Estimates for ideal, clean interfaces

P6/mmm ScB2(0001) on I41/amd NbBO4(100); surrogate r2SCAN+rVV10 (remark: this method failed a lab check: work of separation); work of separation 3.51 J/m²